About these data: all values are estimated by a machine-learned model of the named method and are neither calculated nor measured. Some random noise has been added.

The binding energy (cost of moving the two defects far apart, all species neutral) that ML-predicted HSE06 assigns to SiGe with the Sb-on-Ge substitution sitting right next to a single Ag interstitial is about 0.3 eV.
ML-predicted r2SCAN puts the relaxed adhesion energy (work per area to split the interface, minimized over which surface keeps the impurity) for the Re(0001)/monoclinic tungsten trioxide-type WO3(010) stack with O at 8.1 atoms per nm² between the layers (remark: not checked against measurements) at 0.5 J/m².
Based on ML-predicted r2SCAN+rVV10, the relaxed separation energy per unit area for Os(0001)/TiSi2(010) (C54 structure) with C impurities at 1.1e15 cm⁻² between film and substrate (remark: this method has passed no lab check, and failed one on pairs that react) is estimated at about 3.8 J/m2.
Note on interstitial Pd paired with H substituting for O at nearest-neighbour distance in bixbyite Y2O3: binding energy (cost of moving the two defects far apart, all species neutral) with ML-predicted HSE06 is 4.4 eV.
Estimated segregation energy (final minus initial energy as the dopant leaves the semiconductor interior for the best interface site) for an interface between Nb (bcc) and Si(110) containing a single F interstitial (remark: an idealized interface) (ML-predicted r2SCAN): -1.56 eV.
Entry for the interface between Ca(111) and Ti-ended 211 MAX-type Ti2AlC(0001) containing B at 1.29 monolayer coverage (remark: not checked against measurements): ML-predicted r2SCAN work of adhesion (energy per area to part the interface into relaxed surfaces, leaving the impurity where the energy is lower) = 2.7 J/m2.
With the ML-predicted r2SCAN functional, the bulk-to-interface segregation energy for a single Na interstitial at the boundary between Ge(110) and a film of Ca2In (relaxed from COD 7222694) (remark: an idealized interface) works out to -0.80 eV.
In ML-predicted HSE06, the defect-pair binding energy (all species neutral, positive for attraction) associated with a substitutional W atom adjacent to an interstitial vanadium atom in germanium is 2.06 eV.
With exchange and correlation described by ML-predicted r2SCAN, the dopant segregation energy for a single Mo interstitial at the buried interface of IrSi-covered SiGe(001) (remark: an idealized interface) is -1.9 eV.
The ML-predicted HSE06 neutral-pair binding energy (positive when the pair is more stable than its separate neutral parts) for the first-neighbour pair formed by Ag on the Te sublattice and an extra Cu atom on the monolayer in monolayer MoTe2 is 1.52 eV.
The relaxed work of adhesion that ML-predicted r2SCAN+rVV10 assigns to Ba(110) bonded to B-ended aluminium diboride-type VB2(0001) with 8.0e14 N atoms per square centimetre in between (remark: this method has passed no lab check, and failed one on pairs that react) is 2.01 J/m².
